At the ML-DFT (r2SCAN) level, double perovskite Gd2MgTiO6 shows a r2SCAN-BTE orientationally averaged lattice thermal conductivity at room temperature in the isotopically pure limit of 5.0 W m-1 K-1.

At the ML-DFT (r2SCAN) level, LaTa7O19 (space group No. 188) shows a r2SCAN-BTE orientationally averaged lattice thermal conductivity at room temperature in the isotopically pure limit of 2.06 W m-1 K-1.

At the ML-DFT (r2SCAN) level, HfP2S6 (space group No. 84) (temperature: 300) shows a r2SCAN-BTE orientationally averaged lattice thermal conductivity at room temperature in the isotopically pure limit of 2.02 W m-1 K-1.

At the ML-r2SCAN+rVV10 level, Ba4AgGaS6 (space group No. 14) (at 300 K) shows a kL (no isotope scattering) of 0.75 W m-1 K-1.

According to ML-DFT (r2SCAN), RaZnAlSbTe2 (space group P2221) has a r2SCAN-BTE orientationally averaged lattice thermal conductivity at room temperature in the isotopically pure limit of 1.21 W m-1 K-1.

According to ML-DFT (r2SCAN), Ag16Mg7CdO32 (space group No. 82) (at 300 K) has a kL (no isotope scattering) of 5.6 W m-1 K-1.

At the ML-DFT (r2SCAN) level, PbBiO2Br (space group No. 63) (at 300 K) shows a kL (no isotope scattering) of 2.40 W m-1 K-1.

At the ML-r2SCAN+rVV10 level, MgSnS2 (space group No. 11) (at 300 K) shows a kL (no isotope scattering) of 2.25 W m-1 K-1.

At the ML-DFT (r2SCAN) level, Cd2SnP4 (space group No. 62) (at 300 K) shows a kL (no isotope scattering) of 4.3 W m-1 K-1.

According to ML-DFT (r2SCAN), MgGa2F6 (space group No. 15) (at 300 K) has a kL (no isotope scattering) of 2.19 W m-1 K-1.

At the ML-r2SCAN+U level, Cd3Fe3TaSi2O14 (space group No. 5) (at 300 K) shows a kL (no isotope scattering) of 1.75 W m-1 K-1.

At the ML-DFT (r2SCAN) level, CsCrSe2 (space group No. 166) (at 300 K) shows a kL (no isotope scattering) of 4.5 W m-1 K-1.

At the ML-r2SCAN+rVV10 level, NaAl2CdSbTe3 (space group Pmn21) (temperature: 300) shows a r2SCAN-BTE orientationally averaged lattice thermal conductivity at room temperature in the isotopically pure limit of 2.19 W m-1 K-1.

At the ML-r2SCAN+rVV10 level, NaLi2Al3Pb3S12 (space group No. 19) (at 300 K) shows a kL (no isotope scattering) of 0.65 W m-1 K-1.

According to ML-r2SCAN+rVV10, RbBa3MgAs3 (space group P2) (temperature: 300) has a r2SCAN-BTE orientationally averaged lattice thermal conductivity at room temperature in the isotopically pure limit of 0.86 W m-1 K-1.

According to ML-r2SCAN+rVV10, C13H14O5 (space group P21) (at 300 K) has a kL (no isotope scattering) of 1.24 W m-1 K-1.

At the ML-r2SCAN+rVV10 level, Cs4Ba3Si3As8 (space group No. 157) (at 300 K) shows a kL (no isotope scattering) of 0.66 W m-1 K-1.

According to ML-r2SCAN+rVV10, KRb3Na4Te4 (space group P-1) (at 300 K) has a kL (no isotope scattering) of 0.77 W m-1 K-1.

According to ML-DFT (r2SCAN), Sr4Al6O12Te (space group No. 11) has a r2SCAN-BTE orientationally averaged lattice thermal conductivity at room temperature in the isotopically pure limit of 1.84 W m-1 K-1.

According to ML-DFT (r2SCAN), Sr11TiB6Se2O20 (space group No. 12) (at 300 K) has a kL (no isotope scattering) of 1.29 W m-1 K-1.

At the ML-DFT (r2SCAN) level, LuGeCN (space group R3m) (temperature: 300) shows a r2SCAN-BTE orientationally averaged lattice thermal conductivity at room temperature in the isotopically pure limit of 30.6 W m-1 K-1.

According to ML-DFT (r2SCAN), Li2Al2SeS3 (space group No. 5) (at 300 K) has a kL (no isotope scattering) of 12.9 W m-1 K-1.

At the ML-r2SCAN+rVV10 level, InGaSb2 (space group No. 58) shows a r2SCAN-BTE orientationally averaged lattice thermal conductivity at room temperature in the isotopically pure limit of 8.1 W m-1 K-1.

At the ML-DFT (r2SCAN) level, Y3In2C5F35 (space group P21/m) (at 300 K) shows a kL (no isotope scattering) of 0.70 W m-1 K-1.